{"compound": "rhombohedral Si₂Ru₄CoGe", "space_group": "R3̄m, No. 166", "method": "ML-r2SCAN", "incompressibility [GPa]": 260}
{"compound": "orthorhombic Sc₃Se₃S", "space_group": "Amm2, No. 38", "method": "ML-r²SCAN+rVV10", "incompressibility [GPa]": 71}
{"compound": "orthorhombic As₃Te₄", "space_group": "Cmmm, No. 65", "method": "ML-r2SCAN", "incompressibility [GPa]": 50.3}
{"compound": "monoclinic NaCa₂LaS₄", "space_group": "P2/m, No. 10", "method": "ML-r²SCAN+rVV10", "incompressibility [GPa]": 54}
{"compound": "CaSb2S4", "space_group": "C2", "method": "ML-r²SCAN+rVV10", "incompressibility [GPa]": 24.3}
{"compound": "orthorhombic HfGaP₄", "space_group": "Pmma, No. 51", "method": "ML-r2SCAN", "incompressibility [GPa]": 99}
{"compound": "CuCd2GaTe4", "space_group": "I-42m", "method": "ML-r2SCAN", "incompressibility [GPa]": 46.0}
{"compound": "orthorhombic Pt₃Cu₄Zn", "space_group": "Pmmm, No. 47", "method": "ML-r2SCAN", "incompressibility [GPa]": 197}
{"compound": "ZrCo2Bi4Rh2", "space_group": "Cmcm", "method": "ML-r²SCAN+rVV10", "incompressibility [GPa]": 84}
{"compound": "rhombohedral Al₁₆O₁₅", "space_group": "R3̄m, No. 166", "method": "ML-r2SCAN", "incompressibility [GPa]": 119}
{"compound": "Ba4CaAl5Ag", "space_group": "P-6m2", "method": "ML-r2SCAN", "incompressibility [GPa]": 30.8}
{"compound": "PbTeS3", "space_group": "Pnma", "method": "ML-r²SCAN+rVV10", "incompressibility [GPa]": 29.3}